Q: What does an ML model of the study of a defect (r2SCAN, against HSE06's band edges, with one trapped carrier's self-interaction removed) give for an interstitial Cl atom in Ag3AsS4 [Pmn2_1] (remark: further charges may be stable)?
A: The E_form (mid-gap Fermi level, growth conditions favoring the defect) is 1.44 eV.